crystal, space group, theory, largest spin moment within a sphere [μB]
MnIn2Ti2S6, "P-1, #2", ML-r2SCAN meta-GGA, 3.85